Crystal  Symmetry  Theory  r2SCAN E_g w/o SOC [eV]
PtGe₂O₆  #60  ML-r²SCAN  1.64
NSCl  Imma  ML-r²SCAN  2.26